Q: What does an ML model of a learned potential give for amorphous Si50Al40Dy10 oxynitride with 7% N?
A: The density is 3.0 g/cm³.

Q: What does ML-r2SCAN give for La6 Mg1 O12 (space group R3̄)?
A: The shear modulus is 43 GPa.